A fitted model's guesses for known or invented materials.

amorphous Hf75B20Li5 oxide was studied in ML-r2SCAN+rVV10 (remark: a learned potential made the glass), where its density equals 8.15 g/cm³.

Within ML-r2SCAN+rVV10, a-As56S36Te8 (remark: a learned potential made the glass) is found to have a density of 3.88 g/cm³.